| Crystal | Symmetry | System | Theory | Remark | Result |
|---|---|---|---|---|---|
| ZrVC2 | R-3m, #166 | neutral missing C atom (Va_{C}), C-rich growth conditions | ML-r2SCAN | - | ΔEf -0.03 eV |
| SiO2 | C2/c, #15 | N at the O position (N_{O}) | ML-r2SCAN with HSE06 band edges | further charges may be stable | (0/-) CTL above the VBM 3.69 eV |
| Al (111) on a ZrN (110) (rock salt structure) substrate | - | - | ML-r2SCAN+rVV10 | this method failed a lab check | work of separation (WoS) 2.74 J/m^2 |
| glassy Ta-Zr-Sb-Ag (26 at.% Zr, 15 at.% Sb and 14 at.% Ag, balance Ta) | - | - | ML-r2SCAN+rVV10 | a learned potential made the glass | formation energy E_f -0.01 eV per atom |
| BaCaAsF | P4/nmm, #129 | N at the As position (N_{As}) | ML-r2SCAN with HSE06 band edges | further charges may be stable | (0/-) CTL above the VBM 2.06 eV |
| LuAgTeSe | P2_1, #4 | - | ML-r2SCAN and r2SCAN+rVV10 | - | high-frequency dielectric constant 8.9 |
| BeTe (110)–ZrAg interface | - | - | ML-r2SCAN | - | interfacial energy -0.05 J/m^2 |
| BaSrTiO4 | I4mm, #107 | - | ML-HSE06 | - | high-frequency dielectric constant 4.37 |
| Cu4ZrS4 | I-42m, #121 | - | ML-r2SCAN+rVV10 | without LO-TO splitting | highest phonon wavenumber at q = 0 (without LO–TO splitting) 426 1/cm |
| ekanite (Ca2ThSi8O20) | - | - | ML-r2SCAN | - | conduction-band effective mass 0.54 m0 |
| BL VRuTe4 | - | - | ML-r2SCAN+rVV10 | this method failed a lab check | interlayer separation energy 0.383 J/m^2 |
| Pmc21 ScAlN2(100) [wurtzite (11-20)] on R-3 CaPtF6(01-12) | - | - | ML-r2SCAN+rVV10 with HSE06 band edges | - | VBO (ScAlN2 − CaPtF6) 2.39 eV |
| ReSnB3Sb4 | P3m1, #156 | - | ML-HSE06 | - | estimated band gap 0.11 eV |
| InGaP2 (001)–NbB2 interface | - | - | ML-r2SCAN | - | interfacial energy 0.99 J/m^2 |
| PbMoO4 | P-1, #2 | - | ML-r2SCANh | without LO-TO splitting | highest phonon wavenumber at q = 0 (without LO–TO splitting) 924 1/cm |
| AgIn3P2Se2 | P-4m2 | - | ML-r2SCAN+rVV10 | - | lattice contribution to the thermal conductivity at 300 K (directional average, single isotope per element, r2SCAN + BTE) 1.59 W m-1 K-1 |
| Mg3Se2S | Cc | N on Se's site, in the growth that favours it most | ML-r2SCAN+rVV10 with HSE06 band edges | further charges may be stable | E_form (EF at midgap) 1.52 eV |
| BaZrV2O8 | R-3, #148 | - | ML-HSE06 | - | high-frequency dielectric constant 3.57 |
| Ti(Tl) alloy at 450 K | - | - | ML-r2SCAN | - | GB segregation free energy -0.35 eV |
| Cs2ZrIn2Si2Ag2S6 | C2/c | - | ML-r2SCAN+rVV10 | - | K0 27.9 GPa |
| Th7Ag5As7Se8 | P4/nmm, #129 | - | ML-r2SCAN | - | electrical resistivity at 300 K 24.8 μΩ cm |
| Ta8SbSe | P4_2/mmc, #131 | - | ML-r2SCAN | - | ΔHf -0.12 eV per atom |
| Sr3PtGe3 (001) surface | C2/m, #12 | - | ML-r2SCAN | - | E_vac − EF 2.58 eV |
| ZrNi4In | F-43m | (100) surface | ML-RPBE | - | E_ads of CO (RPBE) -1.48 eV |
| GdTaO4 | P2/c, #13 | Mg at the Gd position (Mg_{Gd}) | ML-r2SCAN with HSE06 band edges | further charges may be stable | (0/-) CTL above the VBM 0.92 eV |
| Ba3Ca3Mn6Al18W2 (110) surface | I4/mmm, #139 | - | ML-r2SCAN | - | E_vac − EF 3.24 eV |
| HfTi2SnSe4O4 | I41/a | V on Hf's site, in the growth that favours it most | ML-r2SCAN with HSE06 band edges | further charges may be stable | E_form (EF at midgap) 1.33 eV |
| amorphous SiO2/HfO2 with an oxide layer of 50% Ge and 50% Na | - | - | ML-r2SCAN | a learned potential made the glass; this method failed a lab check; the HfO2 is largely crystalline | change in threshold voltage -0.867 V |
| Ba4UN4 | C2/m | (001) surface | ML-r2SCAN | - | surface energy γ 0.27 J/m^2 |
| YAuO3 (010) surface | Pnma, #62 | - | ML-r2SCAN | - | ionization potential (IP) 6.34 eV |
| VTe2/1L-BiOCl junction | - | - | ML-r2SCAN+rVV10 with HSE06 band edges | this method failed a lab check | Ec − EF at the interface 0.18 eV |
| ZnAl12 | Im-3 | (310) surface | ML-r2SCAN | - | adsorption energy E_ads of Cl at the r2SCAN level -1.52 eV |